Approximate values: calculated results with some random noise added.

Approximate DFT (r2SCAN) binding energy ((C_O-V_O) (q = -4) from C_O (q = -2) + V_O (q = -2), energy released on pairing) for the V_O-C_O associate in monoclinic HfZrO4 (HZO) (Pc, alloy in an ordered configuration): -0.2 eV.
Using approximate DFT (r2SCAN), we find that the binding energy ((Be_B-V_B) (q = 0) from Be_B (q = 0) + V_B (q = 0), energy released on pairing) for the V_B-Be_B associate in h-boron nitride (remark: Be_B–v_B(0) can rearrange into a lower defect; Be_B–v_B(0) has rearranged away from the named sites; Be_B–v_B can rearrange into a lower defect; v_B can rearrange into a lower defect) is about 2.07 eV.
With approximate hybrid DFT (HSE06), the binding energy ((F_O-V_La) (q = 0) from F_O (q = +1) + V_La (q = -1), energy released on pairing) for the V_La-F_O associate in rhombohedral lanthanum aluminate is 0.4 eV.
For the P_Ge-N_Ge associate in diamond-cubic germanium, the binding energy (Fermi energy at mid-gap, energy released on pairing) expected from approximate hybrid DFT (HSE06) is about 1.22 eV.
Approximate hybrid DFT (HSE06) predicts the binding energy (Fermi level at the host's own trapped hole's level, energy released on pairing) for F on O's site next to N on O's site in cubic Sc2O3 (Ia-3) (remark: the host may rearrange around F_O–N_O(+5)) to be -0.85 eV.
Property: binding energy (Fermi energy at the conduction band edge, energy released on pairing); system: the Si_C-C_Si associate in 4H-silicon carbide (P63mc); approximate hybrid DFT (HSE06) value: about 2.3 eV.
As for the Mg_In-Cd_In associate in zinc-blende indium phosphide, the binding energy (Fermi energy at mid-gap, energy released on pairing) with approximate hybrid DFT (HSE06) comes out at about -0.59 eV.
With approximate hybrid DFT (HSE06), the binding energy ((S_O-V_Hf) (q = -2) from S_O (q = 0) + V_Hf (q = -2), energy released on pairing) for S on O's site next to a vacancy of Hf in monoclinic HfO2 (P21/c) (remark: S_O–v_Hf can rearrange into a lower defect; the host may rearrange around v_Hf(-2)) is about 4.5 eV.
For the binding energy ((Si_N-O_i) (q = -1) from Si_N (q = +1) + O_i (q = -2), energy released on pairing) of the O_i-Si_N associate in beta-silicon nitride (remark: Si_N–O_i can rearrange into a lower defect; the host may rearrange around O_i(-2)), approximate PBE0 yields about 2.93 eV.
For the S_C-Ge_Si associate in 4H-silicon carbide (P63mc), the binding energy ((Ge_Si-S_C) (q = +2) from Ge_Si (q = 0) + S_C (q = +2), energy released on pairing) expected from approximate DFT (r2SCAN) is 0.06 eV.
If you need the binding energy ((In_Ga-O_N) (q = +1) from In_Ga (q = 0) + O_N (q = +1), energy released on pairing) for In on Ga's site next to O on N's site in wurtzite GaN (P63mc), approximate DFT (r2SCAN) gives about 0.40 eV.
Using approximate PBE0, we find that the binding energy ((Ga_Al-S_N) (q = 0) from Ga_Al (q = 0) + S_N (q = 0), energy released on pairing) for the S_N-Ga_Al associate in wurtzite aluminum nitride is 0.4 eV.
If approximate hybrid DFT (HSE06) is used for the V_Ga-As_N associate in wurtzite gallium nitride (P63mc) (remark: As_N–v_Ga(0) can rearrange into a lower defect; As_N–v_Ga can rearrange into a lower defect), the resulting binding energy (Fermi energy at the valence band edge, energy released on pairing) is 2.72 eV.
What does approximate hybrid DFT (HSE06) give for the binding energy ((As_Ge-Sn_Ge) (q = +1) from As_Ge (q = +1) + Sn_Ge (q = 0), energy released on pairing) of the Sn_Ge-As_Ge associate in alpha-germanium? about -0.04 eV.
The approximate PBE0 result for the binding energy ((O_F-V_F) (q = 0) from O_F (q = -1) + V_F (q = +1), energy released on pairing) of the V_F-O_F associate in fluorite calcium fluoride is 0.50 eV.
Checked the approximate DFT (r2SCAN) binding energy ((Al_Zn-N_Te) (q = 0) from Al_Zn (q = +1) + N_Te (q = -1), energy released on pairing) for the N_Te-Al_Zn associate in zinc-blende ZnTe and got about 1.0 eV.
